At the ML-r2SCAN with HSE06 band edges level, VB on ZnO(0001) (remark: this method failed a lab check) shows a Schottky barrier Φ_n of -0.68 eV.
According to ML-r2SCAN with HSE06 band edges, Cu3Se2 on top of diamond(001) (remark: this method failed a lab check) has a Schottky barrier Φ_n of 4.13 eV.
At the ML-r2SCAN with HSE06 band edges level, La3S4 on Ge(001) (remark: this method failed a lab check) shows a Schottky barrier Φ_n of 0.27 eV.
According to ML-r2SCAN with HSE06 band edges, NiB on top of InGaAs2(001) (remark: this method failed a lab check) has a Schottky barrier Φ_n of -0.03 eV.
According to ML-r2SCAN with HSE06 band edges, Be on top of N-terminated diamond(001) (remark: this method failed a lab check) has a Schottky barrier Φ_n of 3.17 eV.
According to ML-r2SCAN with HSE06 band edges, Ni2In3 on diamond(001) (remark: this method failed a lab check) has a Schottky barrier Φ_n of 4.44 eV.
According to ML-r2SCAN with HSE06 band edges, Ru2P on top of CdS(0001) (remark: this method failed a lab check) has a Schottky barrier Φ_n of 0.20 eV.
According to ML-r2SCAN with HSE06 band edges, Nb3Os on top of Ge(001) (remark: this method failed a lab check) has a Schottky barrier Φ_n of 0.50 eV.
According to ML-r2SCAN with HSE06 band edges, CaAu5 on top of InGaP2(110) (remark: this method failed a lab check) has a Schottky barrier Φ_n of 0.89 eV.
According to ML-r2SCAN with HSE06 band edges, OsB2 on top of SiGe(110) (remark: this method failed a lab check) has a Schottky barrier Φ_n of 0.72 eV.
At the ML-r2SCAN with HSE06 band edges level, NbCo2Ga on top of BeTe(110) (remark: this method failed a lab check) shows a Schottky barrier Φ_n of 1.63 eV.
At the ML-r2SCAN with HSE06 band edges level, Ti2In5 on top of 4H-SiC(0001) (remark: this method failed a lab check) shows a Schottky barrier Φ_n of 1.23 eV.
At the ML-r2SCAN with HSE06 band edges level, Fe3Ge on top of CdTe(001) (remark: this method failed a lab check) shows a Schottky barrier Φ_n of 0.45 eV.
At the ML-r2SCAN with HSE06 band edges level, MoSi2 on top of Ge(001) (remark: this method failed a lab check) shows a Schottky barrier Φ_n of 0.64 eV.
At the ML-r2SCAN with HSE06 band edges level, V5Si3 on top of AlP(001) (remark: this method failed a lab check) shows a Schottky barrier Φ_n of 0.66 eV.
According to ML-r2SCAN with HSE06 band edges, ScGe on top of InGaAs2(110) (remark: this method failed a lab check) has a Schottky barrier Φ_n of -0.22 eV.